ML-HSE06 on a learned potential's paths gives Ga vacancy (Va(Ga)) diffusion in BaGa2Si2O8 (C2/c) (ion charge: 3, path: the easiest) a migration energy barrier of 1.41 eV.

ML-HSE06 on a learned potential's paths gives O vacancy (Va(O)) diffusion in Sr4Al6ZnO14 (P21212) (ion charge: -2, path: the easiest) a migration energy barrier of 0.76 eV.